TaTi7Cu6La2O24 (R-3, rhombohedral), neutral vacant O site, O-rich growth conditions
functional: ML-r2SCAN
energy of formation: 4.30 eV

Zr4Hf6Er2O23 (Pnnm, orthorhombic), neutral vacant O site, O-rich growth conditions
functional: ML-r2SCAN
energy of formation: 6.28 eV

ZnTi2N (R3m, rhombohedral), neutral vacant Zn site, Zn-rich growth conditions
functional: ML-r2SCAN
energy of formation: 2.07 eV

Ga4CdAs4S (R3m, rhombohedral), neutral vacant Ga site, Ga-rich growth conditions
functional: ML-r2SCAN
energy of formation: 3.62 eV

Sr4YO10B3 (Cm, monoclinic), neutral vacant B site, B-rich growth conditions
functional: ML-r2SCAN
energy of formation: 9.35 eV

Sn3Zn5 (C2/c, monoclinic), neutral vacant Zn site, Zn-rich growth conditions
functional: ML-r2SCAN
energy of formation: 0.01 eV

Ti4Cu3YO12 (Im-3, cubic), neutral vacant Cu site, Cu-rich growth conditions
functional: ML-r2SCAN+U
energy of formation: 0.37 eV

RhP2 (Pnnm), neutral P vacancy, P-rich
functional: ML-r2SCAN
energy of formation: 2.58 eV

Mg3LaSi8 (P-4m2, tetragonal), neutral vacant Si site, Si-rich growth conditions
functional: ML-r2SCAN
energy of formation: 0.12 eV

FIO3 (P212121, orthorhombic), neutral vacant O site, O-rich growth conditions
functional: ML-r2SCAN+rVV10
energy of formation: 0.93 eV

La6Pd13Si4 (Im-3m), neutral Pd vacancy, Pd-rich
functional: ML-r2SCAN
energy of formation: 1.54 eV

Sn3Cs6Te4Se8 (P42/mnm, tetragonal), neutral vacant Te site, Te-rich growth conditions
functional: ML-r2SCAN+rVV10
energy of formation: 0.94 eV

V2CuAg2CaO8 (P-1, triclinic), neutral vacant Ca site, Ca-rich growth conditions
functional: ML-r2SCAN
energy of formation: 8.85 eV

Bi4Y7 (C2/m, monoclinic), neutral vacant Bi site, Bi-rich growth conditions
functional: ML-r2SCAN+rVV10
energy of formation: 3.81 eV

RhPt2Ga3Zr (P-3m1, trigonal), neutral vacant Rh site, Rh-rich growth conditions
functional: ML-r2SCAN
energy of formation: 1.35 eV

CdBe2Te3 (P42/mnm), neutral Te vacancy, Te-rich
functional: ML-r2SCAN
energy of formation: 2.62 eV

PdAgGa3Al3Ca6 (P1, triclinic), neutral vacant Ag site, Ag-rich growth conditions
functional: ML-r2SCAN
energy of formation: 1.11 eV

AlNi4Mg3 (P4/mmm, tetragonal), neutral vacant Ni site, Ni-rich growth conditions
functional: ML-r2SCAN
energy of formation: 0.66 eV

Sc2CoS4 (I-4, tetragonal), neutral vacant S site, S-rich growth conditions
functional: ML-r2SCAN
energy of formation: 3.69 eV

Hg2AgTlSe4 (I-42m, tetragonal), neutral vacant Tl site, Tl-rich growth conditions
functional: ML-r2SCAN
energy of formation: 2.46 eV

Sb3CuSi4 (P21/m, monoclinic), neutral vacant Cu site, Cu-rich growth conditions
functional: ML-r2SCAN
energy of formation: 0.89 eV

NbV4B4Pt3C12 (P4/mmm, tetragonal), neutral vacant B site, B-rich growth conditions
functional: ML-r2SCAN
energy of formation: 1.99 eV

Fe3Zn3Hf4Y4Ge2 (Pmm2, orthorhombic), neutral vacant Zn site, Zn-rich growth conditions
functional: ML-r2SCAN
energy of formation: 1.67 eV

La2MgZrO6 (Fm-3m), neutral O vacancy, O-rich
functional: ML-r2SCAN
energy of formation: 6.76 eV

Ga4As3P (P-43m, cubic), neutral vacant Ga site, Ga-rich growth conditions
functional: ML-r2SCAN+rVV10
energy of formation: 4.05 eV

Bi2ScK3Te2Se4 (C2/m, monoclinic), neutral vacant K site, K-rich growth conditions
functional: ML-r2SCAN+rVV10
energy of formation: 3.08 eV

LaCu3Te4 (P-4m2, tetragonal), neutral vacant La site, La-rich growth conditions
functional: ML-r2SCAN
energy of formation: 5.57 eV

ThCu6 (Pnma), neutral Cu vacancy, Cu-rich
functional: ML-r2SCAN
energy of formation: 0.86 eV

CoAcGe3 (I4mm, tetragonal), neutral vacant Ac site, Ac-rich growth conditions
functional: ML-r2SCAN
energy of formation: 4.24 eV

V5C2 (C2/c, monoclinic), neutral vacant C site, C-rich growth conditions
functional: ML-r2SCAN
energy of formation: 2.70 eV

Zr7CeO16 (P1, triclinic), neutral vacant Ce site, Ce-rich growth conditions
functional: ML-r2SCAN
energy of formation: 15.05 eV

Cs3C14 (P-1, triclinic), neutral vacant C site, C-rich growth conditions
functional: ML-r2SCAN
energy of formation: 2.55 eV